# Learned estimates of DFT results (not calculations)

Q: What does ML-r2SCAN meta-GGA give for AgCu3O2 [R-3m]?
A: The bulk modulus is 87 GPa.

Task: estimate the ML-r2SCAN meta-GGA result for tetragonal Hf-Rh-Pd compound Hf3Rh2Pd [P4/mmm, #123].
Answer: ΔEf -0.79 eV/atom

Task: estimate the ML-r2SCAN0 result for tetragonal potassium lutetium tetrafluoride [I41/a, #88].
Answer: optical dielectric constant 2.06

Task: estimate the ML-r2SCAN meta-GGA result for the Ni3N/a-SiO2 interface (remark: a learned potential made the glass; this method failed a lab check).
Answer: metal gate effective work function 4.35 eV

Task: estimate the ML-r2SCAN+rVV10 result for MnPt(101) (P4/mmm) deposited on Ba4Sb2O(001) (I4/mmm) (remark: this method failed a lab check).
Answer: ideal work of separation 1.29 J/m2

Task: estimate the ML-r2SCAN meta-GGA result for Ni79Ta12Al5P4 glass (remark: a learned potential made the glass; the modulus is about 15% above a fully relaxed glass's).
Answer: modulus of elasticity in tension 134 GPa

Q: What does ML-r2SCAN meta-GGA give for Zr5Si3 on 3C-SiC(001)?
A: The interfacial energy γ is 1.99 J/m2.

Task: estimate the ML-r2SCAN+rVV10 result for 1L MoSi2N4 contacted by NbC(100).
Answer: unrelaxed W_sep 0.46 J/m2

Task: estimate the ML-r2SCAN with HSE06 band edges result for the calcium self-interstitial (Ca_i) in orthorhombic calcium molybdate [Pbcn, #60] (under the most favorable growth conditions for the defect) (remark: further charges may be stable).
Answer: formation energy (EF = Eg/2) 0.76 eV

Task: estimate the ML-HSE06 with spin–orbit coupling result for an AlxGa1−xSb (x = 0.875)/InAs heterostructure, (001) orientation, at the in-plane lattice constant of Al0.5625Ga0.4375Sb (remark: this method failed a lab check).
Answer: valence band offset ΔEv (positive if lower in InAs) 0.19 eV

Task: estimate the ML-r2SCAN with HSE06 band edges result for nitrogen on the oxygen site (NO) in triclinic BaSc2Si3O10 [P-1, #2] (remark: further charges may be stable).
Answer: transition level ε(0/-1) measured from the VBM 2.56 eV

Q: What does ML-r2SCAN meta-GGA give for monoclinic K2Ba3Pu3Ag4O15 [Pm, #6]?
A: The ΔEf is -2.17 eV/atom.

Task: estimate the ML-r2SCAN meta-GGA result for hexagonal Ti6Ge2Si [P-62m, #189].
Answer: bulk modulus 142 GPa

Task: estimate the ML-r2SCAN meta-GGA result for tetragonal Ca-Pd-Pt-Al compound CaPdPtAl2 [P4/nmm, #129].
Answer: ΔEf -0.97 eV/atom

Task: estimate the ML-r2SCAN meta-GGA result for a neutral Os vacancy in Zr5Os4Mg [P4/mmm] (Os-rich).
Answer: formation enthalpy 1.82 eV

Q: What does ML-BEEF-vdW, on RPBE's structures give for trigonal manganese indium germanide Mn2In2Ge(0001) [P-3m1, #164]?
A: The H adsorption energy (BEEF-vdW) is -0.04 eV.